# Learned estimates of DFT results (not first-principles results)

When ScNi2 (space group I4/mmm, #139) is calculated with ML-r²SCAN, the room-temperature resistivity is 12.4 uOhm cm.

We ran ML-r2SCAN+rVV10 with HSE06 band edges on tetragonal TaMoN(001) deposited on tetragonal CdZnTe2(100) [zincblende (110)] (remark: this method failed a lab check) and found that its Schottky barrier to the conduction band is 0.53 eV.

We ran ML-r²SCAN on BaGe2O5 (space group P-1) (remark: without LO-TO splitting) and found that its top zone-centre optical mode is 858 cm-1.

We ran ML-r²SCAN on La4HfAgPt (space group Cmcm, #63) and found that its predicted energy gap is 0.00 eV.